Surrogate-model predictions

{"compound": "cubic V3Si (100)/antifluorite Ir2P (111)", "method": "ML-predicted r2SCAN+rVV10", "work per unit area to separate the interface into two free surfaces [J/m²]": 4.76}
{"compound": "hexagonal Tm (10-10)/orthorhombic V6Si5 (011)", "method": "ML-predicted r2SCAN+rVV10", "work per unit area to separate the interface into two free surfaces [J/m²]": 3.19}
{"compound": "P63mc Ru7B3(0001) on P-6m2 ZrTe(10-11)", "method": "ML-predicted r2SCAN+rVV10", "work per unit area to separate the interface into two free surfaces [J/m²]": 3.85}
{"compound": "fcc Ac (110)/B2 HoRh (111)", "method": "ML-predicted r2SCAN+rVV10", "work per unit area to separate the interface into two free surfaces [J/m²]": 2.72}